Rough figures, taken from calculations and perturbed at random.

As for a Σ3(112) grain boundary in W with H in hole 1 and Si for its roomy atom, in a 3-fold cell, the grain boundary segregation energy per defect with approximate r2SCAN (Ansatz, on a learned potential's structure, grain ang: 15, mesh ang: 40, relaxed ang: 10) comes out at about -0.37 eV.
Approximate DFT (r2SCAN) puts the grain boundary segregation energy per defect for the W Σ3(112) GB with two H interstitials (sites 1 and 3) at -0.23 eV.
Here the grain boundary segregation energy per defect for a Σ = 13 (320) boundary in tungsten with two atoms missing (one from the expanded site, one from the compressed site) is given by approximate r2SCAN (Ansatz, on a learned potential's structure, grain ang: 14, mesh ang: 32, relaxed ang: 10) as -2.10 eV.
Entry for a Σ13(320) GB in iridium with a substitutional chlorine solute at the expanded site: approximate r2SCAN (Ansatz, on a learned potential's structure, mesh ang: 24) grain boundary segregation energy per defect = -3.65 eV.
If you need the grain boundary segregation energy per defect for a Σ27(552) grain boundary in Mo with C at interstitial site 2 and substitutional S at the tight site, approximate r2SCAN (VASP, on a learned potential's structure, grain ang: 15, mesh ang: 32, relaxed ang: 10) gives -2.5 eV.
Within the approximate LDA (Quantum ESPRESSO, on a learned potential's structure, mesh ang: 32) approximation, the grain boundary segregation energy per defect for the Ru (10-12) grain boundary with substitutional S at the tight site takes the value -1.73 eV.
Approximate DFT (r2SCAN) predicts the grain boundary segregation energy per defect for the molybdenum Σ5(210) boundary with an interstitial sulfur impurity at site #1 to be about -3.3 eV.
Within the approximate DFT (r2SCAN) approximation, the grain boundary segregation energy per defect for a Σ11(332) GB in W with interstitial O (site 3) and substitutional H (open site) takes the value about -1.5 eV.
For the grain boundary segregation energy per defect of a Σ13(510) grain boundary in molybdenum with carbon replacing the host atom at the compressed site, approximate DFT (r2SCAN) yields -1.4 eV.
The grain boundary segregation energy per defect for a Σ3(111) grain boundary in Mo with S at interstitial site 1, according to approximate r2SCAN (VASP, on a learned potential's structure, cutoff ev: 450, mesh ang: 32, semicore: True), is -2.3 eV.
